| formula | space group | theory | Poisson's ratio ν |
|---|---|---|---|
| Yb₉Y₂Al₆Ge₂₁ | P-62m, no. 189 | ML-r2SCAN | 0.221 |